Surrogate-model predictions

Task: estimate the ML-estimated r2SCAN+rVV10 result for Zr₃AlN(010) on MgAg(110).
Answer: separation work 2.8 J m⁻²

Q: What does ML-estimated r2SCAN+rVV10 give for Ta₆S(001) on Sr₂NI(0001) (remark: this method failed a lab check: work of separation)?
A: The separation work is 0.6 J m⁻².

Q: What does ML-estimated r2SCAN+rVV10 give for Cu₃Al(001) on Sr₂Sn(001) (remark: this method failed a lab check: work of separation)?
A: The separation work is 1.6 J m⁻².

Task: estimate the ML-estimated r2SCAN+rVV10 result for hexagonal GaN(101̄0) on rhombohedral LaAlO₃(011̄2).
Answer: separation work 1.3 J m⁻²

Q: What does ML-estimated r2SCAN+rVV10 give for P4/mmm NbIr(101) on C2/c Cu6Sn5(001)?
A: The separation work is 2.9 J m⁻².

Q: What does ML-estimated r2SCAN+rVV10 give for Nb(111) on TaN(101̄1) [P6̄m2]?
A: The separation work is 4.6 J m⁻².

Task: estimate the ML-estimated r2SCAN+rVV10 result for P42/mnm IrO2(100) on Pm-3n Cr3Si(100).
Answer: separation work 4.7 J m⁻²

Task: estimate the ML-estimated r2SCAN+rVV10 result for SrSe(100) on Ba₂Bi₂O₅(100).
Answer: separation work 0.5 J m⁻²

Task: estimate the ML-estimated r2SCAN+rVV10 result for ZrPtGe(001) on NaH(100) (remark: this method failed a lab check: work of separation).
Answer: separation work 1.3 J m⁻²

Q: What does ML-estimated r2SCAN+rVV10 give for CsPbF₃(100) on FeSe₂(001)?
A: The separation work is 0.4 J m⁻².

Task: estimate the ML-estimated r2SCAN+rVV10 result for TbZn(100) on CaCd₂P₂(0001) (remark: this method failed a lab check: work of separation).
Answer: separation work 1.9 J m⁻²

Task: estimate the ML-estimated r2SCAN+rVV10 result for Ta(110) on HfGe₂(010).
Answer: separation work 4.5 J m⁻²

Task: estimate the ML-estimated r2SCAN+rVV10 result for W₂C(010) on ScSi(001).
Answer: separation work 3.4 J m⁻²

Q: What does ML-estimated r2SCAN+rVV10 give for MgGeP₂(110) on La₂TiO₅(001)?
A: The separation work is 1.5 J m⁻².

Task: estimate the ML-estimated r2SCAN+rVV10 result for Rh(111) on Pt₂Si(100).
Answer: separation work 4 J m⁻²

Q: What does ML-estimated r2SCAN+rVV10 give for PbTe(110) on RbNdO₂(101̄4)?
A: The separation work is 0.5 J m⁻².